O7P2Sr2 (#2) by ML-r2SCAN shifted to the HSE06 gap => photovoltaic efficiency limit of a 0.5 μm film from direct optical transitions 0.0 %
MgP2 (#96), carbon at the phosphorus position, in the growth that favours it most by ML-r2SCAN with HSE06 band edges (remark: further charges may be stable) => E_f(q = -1, EF = E_VBM) 3.54 eV
K2NpO6Tl3 (#12) by ML-r2SCAN + SOC => CB spin-splitting coefficient α 0.0000 eV Å
La3PtSn3Zn (#26) by ML-DFT-r2SCAN => imaginary part of the interband dielectric function at 1.5 eV 21.5
Rb3AgBr4 (P4/nmm) by ML-r2SCAN+rVV10 => volume 35.9 Å^3/atom
Mg8PdPt2 (#12) by ML-DFT-r2SCAN => imaginary permittivity ε″ at 633 nm 11.5
K3Lu5S10TeZr (#10) by ML-r2SCAN+rVV10 => tensile modulus 72 GPa
HgAl2S4 (I-4), at 300 K by ML-DFT-r2SCAN => median free path ℓ of the phonons that carry heat 74 nm
Al2Fe5Ga4H21K9 (#20) by ML-DFT-r2SCAN => electronic band gap at the r2SCAN level without SOC 1.24 eV
P5H8N2O3 (P21) by ML-r2SCAN+rVV10 shifted to the HSE06 gap => birefringence Δn at long wavelengths 0.067
F7FeSr2 (#14), at 300 K by ML-r2SCAN+U => lattice thermal conductivity at a grain size of 100 nm 1.15 W/m·K
CoNiGa4 (R-3m) by ML-DFT-r2SCAN => stiffness coefficient c33 200 GPa
BaBe2P2 (P-3m1) by ML-r2SCAN+rVV10 => vibrational free energy F_vib at T = 600 K -81 meV atom⁻¹
Au2Pd2Ti (#12) by ML-DFT-r2SCAN => stiffness coefficient c66 83.5 GPa
RbSe2Y (#166) by ML-r2SCAN+rVV10 => highest long-wavelength LO phonon frequency ωLO 227 cm^-1
PdS3Y2 (#62) by ML-r2SCAN+rVV10 shifted to the HSE06 gap => direct optical absorption onset E_onset at 1 μm⁻¹ 1.26 eV